Neural-network predictions for materials that may not exist (not first-principles results)

ML-r²SCAN run on TlDy4La3O12 in C2/m, No. 12 finished: electronic dielectric constant = 4.34
ML-r²SCAN run on ordered TlI0.6Br0.4 in C2/m, No. 12 finished: electronic dielectric constant = 5.21